Ti4PbC3 in P63/mmc | ML-DFT-r2SCAN | bulk modulus 175 GPa
YInCO in P63mc | ML-DFT-r2SCAN | vib. free energy (600 K) -78 meV atom⁻¹
TlIO3 in R3m | ML-DFT-r2SCAN | average acoustic velocity 1.6 km s⁻¹
Sr8Sc23MoSe32 in I-4m2 | ML-DFT-r2SCAN | maximum local magnetic moment 2.1 μ_B
FrPbF3 in Pban | ML-r2SCAN shifted to the HSE06 gap + spin-orbit coupling | n∞ 1.7
Sc4NiIn3 in P4/mmm | ML-DFT-r2SCAN | imaginary part of the interband dielectric function at 1 eV 24
Ba2Sr3CaS6 in R3m | ML-r2SCAN+rVV10 | shear sound velocity 2.9 km s⁻¹
Ni3CoFeRuO8 in R3m | ML-r2SCAN+U | Poisson's ratio σ 0.34